CoTi₆₃Sc₇Po₂ in P6̄2m, no. 189; ML-r2SCAN; bulk modulus 102 GPa